These calculated values have been blurred a little, so none is exact

We ran approximate hybrid DFT (HSE06) on S on O's site next to W on Hf's site in monoclinic HfO2 (space group P21/c) (remark: a level of S_O–W_Hf may be missing) and found that its binding energy (positive if they attract) (S_O(+2) + W_Hf(+2) → S_O–W_Hf(+4)) is -0.73 eV.